ML-r2SCAN+rVV10 predicts that the α-cristobalite-structured SiO2(111)/Be(0001) interface has a vertical distance across the interface of 1.95 Å.
ML-r2SCAN+rVV10 gives Co(0001) on Sc-ended ScB2(11−21) (aluminium diboride structure) a vertical distance across the interface of 1.71 Å.
ML-r2SCAN+rVV10 predicts that Ca(111) on NaF(110) (rock salt structure) has a vertical distance across the interface of 2.28 Å.
ML-r2SCAN+rVV10 predicts that the B-terminated ScB2(11−21)/Ni(001) interface has a vertical distance across the interface of 1.32 Å.
ML-r2SCAN+rVV10 gives the RhSi(001)/Ir(111) interface a vertical distance across the interface of 1.93 Å.
ML-r2SCAN+rVV10 gives the PtSi(011)/V(110) interface a vertical distance across the interface of 1.75 Å.
ML-r2SCAN+rVV10 gives the MoO3(100)/Cu(111) interface a vertical distance across the interface of 1.69 Å.
ML-r2SCAN+rVV10 gives Pd(001) on V2C(110) (ζ-Fe2N structure) a vertical distance across the interface of 1.51 Å.
ML-r2SCAN+rVV10 gives the Ti-terminated PbTiO3(100)/RuAl(110) interface a vertical distance across the interface of 1.90 Å.
ML-r2SCAN+rVV10 gives Al3Sc(111) on PbWO4(101) (scheelite structure) a vertical distance across the interface of 2.08 Å.
ML-r2SCAN+rVV10 predicts that Ru(0001) on B-ended Ta2B(001) (CuAl2 structure) has a vertical distance across the interface of 1.50 Å.
ML-r2SCAN+rVV10 predicts that the WSi2(101)/Mg(0001) interface has a vertical distance across the interface of 1.95 Å.
ML-r2SCAN+rVV10 gives the TeO2(100)/Pd(111) interface a vertical distance across the interface of 2.08 Å.
ML-r2SCAN+rVV10 predicts that the ε-TaN-structured TaN(11−20)/Pt(111) interface has a vertical distance across the interface of 1.97 Å.
ML-r2SCAN+rVV10 gives the IrO2(110)/Zn(0001) interface a vertical distance across the interface of 1.44 Å.
ML-r2SCAN+rVV10 gives the PbO(001)/Ta(110) interface a vertical distance across the interface of 2.58 Å.
ML-r2SCAN+rVV10 predicts that the VSi-terminated V3Si(001)/Cu3Au(111) interface has a vertical distance across the interface of 1.84 Å.
ML-r2SCAN+rVV10 gives the Sr-terminated SrSnO3(010)/CoAl(110) interface a vertical distance across the interface of 2.44 Å.
ML-r2SCAN+rVV10 gives the Si-terminated RuSi(111)/Pt(001) interface a vertical distance across the interface of 1.51 Å.
ML-r2SCAN+rVV10 gives Sn(100) on Al2SiO5(001) (andalusite structure) a vertical distance across the interface of 2.26 Å.
ML-r2SCAN+rVV10 predicts that the MoN(10−11)/Ta(110) interface has a vertical distance across the interface of 1.70 Å.
ML-r2SCAN+rVV10 predicts that Pt(111) on Ti-ended Ti2SC(0001) (211 MAX structure) has a vertical distance across the interface of 2.21 Å.
ML-r2SCAN+rVV10 gives the SnO2(110)/TiN(001) interface a vertical distance across the interface of 1.94 Å.
ML-r2SCAN+rVV10 predicts that the ZnAl2O4(001)/Al3Sc(111) interface has a vertical distance across the interface of 1.86 Å.
ML-r2SCAN+rVV10 predicts that the Mo2N(001)/Ta(110) interface has a vertical distance across the interface of 2.11 Å.
ML-r2SCAN+rVV10 predicts that the graphite-structured C(0001)/CuAu(101) interface has a vertical distance across the interface of 3.41 Å.
ML-r2SCAN+rVV10 gives the TiAl-terminated Ti3AlN(111)/RuAl(110) interface a vertical distance across the interface of 2.14 Å.
ML-r2SCAN+rVV10 predicts that the MgTiO3(10−14)/CuPd(110) interface has a vertical distance across the interface of 1.67 Å.
ML-r2SCAN+rVV10 gives the zinc blende-structured BN(110)/RuAl(110) interface a vertical distance across the interface of 1.90 Å.
ML-r2SCAN+rVV10 predicts that the AlPO4(10−12)/Rh(111) interface has a vertical distance across the interface of 1.91 Å.
ML-r2SCAN+rVV10 predicts that the SnO(001)/K(110) interface has a vertical distance across the interface of 3.30 Å.
ML-r2SCAN+rVV10 gives the Ta2C(0001)/Au(111) interface a vertical distance across the interface of 2.24 Å.